These notes report only estimates from a machine-learned model of what the named methods would give, not calculations or measurements. Some random noise has been added.

In this work, the binding energy of the complex (neutral defects, > 0 is attractive) for a selenium–nickel defect pair (Se_Ge–Ni_i) in zinc-blende Si0.5Ge0.5 (F-43m, an ordered alloy) at the ML-estimated HSE level is about 0.6 eV.
The ML-estimated r2SCAN+rVV10 data give the work of separation (relaxed separated slabs minus the joined interface, per unit area, with the impurity on its preferred side) for Ti(0001) on Al-terminated Ti2AlC(0001) with 5.3e14 atoms/cm² of C between them (remark: this method has passed no lab check, and failed one on pairs that react) as about 3.0 J/m2.
Here the pair binding energy (energy released on pairing) for neutral pair from neutral constituents for Pt at an interstitial site next to Ag at an interstitial site in cuprite cuprous oxide is given by ML-estimated HSE as 1.35 eV.
What does ML-estimated HSE give for the complex binding energy for neutral pair from neutral constituents (positive if bound) of a pair made of an interstitial N atom and an interstitial Ni atom in diamond cubic silicon? 1.5 eV.
Within ML-estimated HSE, the binding energy (positive if they attract) (between neutral defects) for Fe on Ge's site next to Nb on Ge's site in diamond-cubic Ge (Fd-3m) comes to 2.1 eV.
For a system consisting of interstitial Sc next to interstitial Ta in zinc-blende AlAs (F-43m), the ML-estimated HSE binding energy Eb for neutral defects (positive if bound) is about 1.1 eV.
The predicted solute segregation energy (energy with the dopant at its preferred interface site less that with it in the semiconductor) for S at a site normally held by Si at the plane of contact between Zn and SiGe(110) (remark: an idealized interface), using ML-estimated r²SCAN, is -2.19 eV.
Checked the ML-estimated r2SCAN+rVV10 relaxed work of separation (impurity left on the energetically preferred surface) for the Ba(110)/Sc2O3(110) interface with 9.5e14 atoms/cm² of B (remark: this method failed a lab check: a work of adhesion's change between two substrates) and got 1.0 J/m2.
The ML-estimated r²SCAN functional places the segregation energy (energy change on moving the dopant from inside the semiconductor to its most stable interface site) for substitutional Al at the plane of contact between TaCr2 (relaxed from COD 1527318) and Si(111) (remark: an idealized interface) at -1.4 eV.
With exchange and correlation described by ML-estimated HSE, the binding energy (neutral pair from neutral constituents, positive = bound) for Sr on Ge's site next to interstitial Au in zinc-blende SiGe (F-43m, an ordered alloy) is 2.6 eV.
Here the work of separation for TiSi(210) covered first with 8.9e14 H atoms per square centimetre and then with Sn(100) (remark: this method has passed no lab check, and failed one on pairs that react) is given by ML-estimated r2SCAN+rVV10 as 0.80 J/m2.
In the ML-estimated HSE description of a vacancy decorated with one C and one B on adjacent substitutional sites in elemental silicon, the total binding energy (fully separated minus clustered, neutral charge states throughout) is 0.84 eV.
With the ML-estimated r²SCAN functional, the interfacial work of separation for the Mg(0001)/NbC(001) interface after the addition of an amount of Mn equivalent to 1.25 ML (remark: not checked against measurements) works out to 2.9 J/m2.
